formula, symmetry, functional, electronic permittivity by r2SCAN
Sc2SrTe4, #62, ML-r²SCAN, 9.4